Predictions of a model fitted to DFT for real and hypothetical materials

[ML-DFT (r2SCAN)] Zn6Ti2Sc (P6/mmm): energy of the lowest-lying plasmon = 14.7 eV
[ML-DFT (r2SCAN)] Li5Rb9Cs6S10 (Immm), at 300 K: anharmonic phonon linewidth as a percentage of phonon frequency (weighted by heat capacity) = 5.71
[ML-r2SCAN+rVV10 and r2SCAN] CsSmSiSe4 (P212121): αh = 3.4
[ML-r2SCAN+U] NiCu3Fe2Y6O14 (Cc): density = 5.34 g/cc